Neural-network predictions

Task: estimate the ML-r²SCAN result for Pr2ScGaO6 [C2/c, no. 15].
Answer: shear modulus G 82 GPa

Q: What does ML-r²SCAN give for Ti8O4Se3 [C2/m, no. 12]?
A: The bulk resistivity at room temperature is 125 micro-ohm cm.